# Predictions of a model fitted to DFT for real and hypothetical materials (not first-principles results)

ML-r2SCAN+rVV10 run on Zn(0001) deposited on B-ended CuAl2-type Ta2B(001) (remark: this method failed a lab check) finished: work of separation = 2.46 J/m2
ML-r2SCAN with HSE06 band edges run on Nb3Au/β-Ga2O3(-201) (remark: this method failed a lab check) finished: Ec − EF at the interface = -0.15 eV
ML-r²SCAN run on SrCaCu3O7 (space group P2_1) finished: conduction-band effective mass = 3.7 m0
ML-r²SCAN run on amorphous aluminum magnesium silicon oxide (Al0.85Mg0.1Si0.05O1.475) (remark: a learned potential made the glass) finished: estimated bandgap with tail states = 4.05 eV
ML-HSE06 run on SrNi(SeO4)2 (space group R-3) finished: ε∞ = 3.15
ML-r2SCAN+rVV10 run on hexagonal WSe2(0001) on a tetragonal AgAlSe2(101) substrate (remark: this method failed a lab check) finished: work of separation = 0.24 J/m2
ML-HSEsol run on Al32BiTl15P16 (space group I-4) finished: estimated band-gap energy = 0.55 eV
ML-r2SCAN+rVV10 run on Sr2Co2Ge2Bi7 (space group P-3) finished: estimated band-gap energy = 0.00 eV